{"compound": "amorphous Sn69Si31 oxide", "method": "ML-r2SCAN+rVV10", "remark": "a learned potential made the glass", "mass density [g/cm³]": 5.14}
{"compound": "K3AuPb4", "space_group": "Pmmn", "method": "ML-r2SCAN+rVV10", "modulus of elasticity in shear [GPa]": 8.1}
{"compound": "samarium(0001)/aluminum arsenide (110) interface", "method": "ML-r2SCAN+rVV10", "remark": "this method failed a lab check", "work of separation (WoS) [J/m2]": 2.12}
{"compound": "Li2Ga2Se6S", "space_group": "P1", "method": "ML-DFT-r2SCAN", "average lattice thermal conductivity κ_L at 300 K without isotope scattering (Boltzmann transport equation, r2SCAN) [W m-1 K-1]": 1.55}